Estimates, from a fitted model

For each compound: ML-estimated band gap [eV]; ML-estimated formation energy [eV/atom]
Zn0.1Ga0.9Sb0.95Te0.05 | 0.77 -0.22
LiMgAs0.8P0.2 | 1.57 -0.86
Na2Bi2GeSe6 | 1.16 -0.59
Cs2ZrH4I2 | 3.27 -0.88
LiCo3SiS4 | 1.09 -0.72
In1.98Cd0.02O3 | 3.37 -1.90
B5.96Fe0.04As | 3.23 -0.24
InSnAsSe0.95S0.05 | 0.51 -0.36
BaLaAgTe3 | 1.66 -1.48
Tl3F0.3Sb0.7Se4 | 1.19 -0.34
Ba2CoW0.85S0.15O6 (Fm-3m) | 2.45 -2.61
CaBeCs4O4 | 3.60 -2.04
Zn0.45Cd2.55As2 (I41/acd) | 0.32 -0.14
Ag5ReS6 | 1.07 -0.20
K6Ta3.52Nb0.48S22 | 2.00 -0.99
Li3YAs2 | 1.06 -1.11
Al0.66In0.34P | 2.36 -0.60
Ag3Sb0.91Ge0.09S4 (I-42m) | 1.41 -0.18
K3Sm3Eu2Ge5Se17 | 1.69 -1.28
Li1.94Rb0.06ZrSO6 | 5.58 -2.57
Ag6ZnSe4 | 0.85 -0.24
Eu3Mo3IO8 | 0.84 -2.57
AgBiO2 (Fm-3m) | 2.09 -0.83
Y2K2Ti3O10 | 3.37 -3.32
Lu0.97Ga0.03PO4 | 8.52 -3.37
Si1.9Ge0.1SeS3 | 2.99 -0.76
AsSeCl | 2.19 -0.42
Rb0.6K5.4InTe4Cl | 2.45 -1.27
Zn2SnGeAs4 | 0.86 -0.23
Ba0.8Ca0.2F2 (Fm-3m) | 10.34 -4.19
CsYHg0.94Mg0.06Se3 | 2.48 -1.43
K2SnI6 | 1.52 -0.97